At the ML-r2SCAN+rVV10 level, the GaP(110)/GaAs(100) interface (remark: this method failed a lab check) shows a work of separation of 1.20 J/m².